At room temperature, CsTi$_2$BiSe$_6$ has an ML-estimated dielectric constant of 19.3.

Ga$_2$AgCl$_5$O — ML-estimated static dielectric constant: 5.4

The material of interest, KAl(CrO$_4$)$_2$, has an ML-estimated static dielectric constant of 5.9.